compound, symmetry, functional, electron-phonon resistivity at 300 K [μΩ cm]
LaY₃Rh₆Au₂, No. 44, ML-r²SCAN, 32
RbK7Br2, R-3m, ML-r²SCAN, 9
BaIrGa2Te4, P4/mmm, ML-r²SCAN, 90
Sc2Ti2Nb3VC4, Fddd, ML-r²SCAN, 63
TaFe7, P-6m2, ML-r²SCAN, 34
NiAl₆, No. 63, ML-r²SCAN, 14
VRh₃, No. 15, ML-r²SCAN, 17
AlGaCu₈Ge₂, No. 74, ML-r²SCAN, 13
Gd₂HfN₃, No. 12, ML-GGA-PBEsol, 16
Bi2Pt3Si5, Ibam, ML-r²SCAN, 49
MgPdIn₅, No. 123, ML-r²SCAN, 15
Mn₃Rh₄Zn, No. 47, ML-PBEsol + SOC, 23
BaAu₂Zn₉, No. 141, ML-r²SCAN, 36
SmTh₃N₄, No. 221, ML-r²SCAN, 16
HoAlP₄, No. 191, ML-r²SCAN, 34
rocksalt neptunium monoselenide, -, ML-PBEsol + SOC, 20
LaAu₂, No. 191, ML-r²SCAN, 31
YZnSn₂, No. 129, ML-r²SCAN, 32
Y₂ReAl₄Ge₂, No. 139, ML-r²SCAN, 39
Sc5Ir4Zn, P4/mmm, ML-PBEsol + SOC, 11
V3Rh, Pm-3n, ML-r²SCAN, 22
HfTcSb, No. 216, ML-GGA-PBEsol, 56
LaMgSiNi, No. 194, ML-r²SCAN, 40
Zr₂HfBi, No. 71, ML-r²SCAN, 50
BaPdFe₂, No. 63, ML-PBEsol + SOC, 52
SiTi₃C₄, No. 65, ML-r²SCAN, 19
diiron silicide, No. 164, ML-GGA-PBEsol, 25
La₄PtGa, No. 11, ML-PBEsol + SOC, 217
Co₅Ga₃, No. 65, ML-r²SCAN, 12
AgZr3, Imm2, ML-r²SCAN, 59
BaMgIn₃, No. 119, ML-r²SCAN, 22
Pa₃Zn₄Si₃Ir₂, No. 12, ML-GGA-PBEsol, 109